ML-r²SCAN gives YCoZn11 (C2/m) a plasma frequency of 3.50 eV.

ML-r²SCAN predicts that ScZr3Si4 (Pm) has a plasma frequency of 3.00 eV.

ML-r2SCAN+rVV10 predicts that Hf2SbTe4 (C2/m) has a plasma frequency of 2.61 eV.

ML-r²SCAN gives Ba3AuGa2 (Cmmm) a plasma frequency of 3.89 eV.

ML-r²SCAN gives Ca4Ge3Al (P4/mmm) a plasma frequency of 4.04 eV.

ML-r²SCAN gives FePtCu2 (Pmm2) a plasma frequency of 5.82 eV.

ML-r²SCAN predicts that MgAg3La2 (P6/mmm) has a plasma frequency of 3.67 eV.

ML-r²SCAN gives ZrNbAg2Ga4 (P4mm) a plasma frequency of 3.96 eV.

ML-r2SCAN+rVV10 predicts that BiGaO2 (C2/c) has a plasma frequency of 5.58 eV.

ML-r²SCAN predicts that Hf3Cr (Imm2) has a plasma frequency of 2.60 eV.

ML-r2SCAN+rVV10 predicts that Ba2SrSiO (P4/mmm) has a plasma frequency of 0.59 eV.

ML-r²SCAN gives Ti6TaMo2 (C2/m) a plasma frequency of 3.33 eV.

ML-r²SCAN predicts that Ta3Nb9Fe9H4Ru3 (P-1) has a plasma frequency of 1.89 eV.

an ML model of the bands' velocities (r2SCAN, with PBEsol's spin-orbit correction) gives BaCu2Au4 (I4/mmm) a plasma energy in r2SCAN of 4.33 eV.

ML-r²SCAN predicts that Ni3RuSi2 (Pmc2_1) has a plasma frequency of 2.45 eV.

ML-r²SCAN predicts that Nb2V3Ru (R-3m) has a plasma frequency of 3.96 eV.

ML-r²SCAN gives ordered Pd3Si0.5Sn0.5 (P4/mmm) a plasma frequency of 2.62 eV.

ML-r²SCAN predicts that Lu7Cu3Te2Pd2Pt4 (Imm2) has a plasma frequency of 2.97 eV.

ML-r²SCAN predicts that Mn2Cu4Pt5Au2 (C2/m) has a plasma frequency of 3.86 eV.

ML-r2SCAN+rVV10 gives Ba6Au2ZnPt (P2_1/c) a plasma frequency of 1.60 eV.

ML-r²SCAN gives Ti4VN (Cmc2_1) a plasma frequency of 1.88 eV.

ML-r²SCAN gives TiNi9In2 (Pmmm) a plasma frequency of 2.89 eV.

ML-r²SCAN gives Y6PtSe5 (C2/m) a plasma frequency of 1.55 eV.

ML-r²SCAN predicts that LaCr26Fe10W3 (C2/c) has a plasma frequency of 1.55 eV.